Predictions of a model fitted to DFT for possibly hypothetical materials (not simulated directly)

[ML-r²SCAN] CsRbHg6Br7Cl7 [C2/m]: electronic band gap at the r2SCAN level without SOC = 2.80 eV
[ML-r²SCAN] K2CaF4 [I4/mmm]: electronic band gap at the r2SCAN level without SOC = 6.84 eV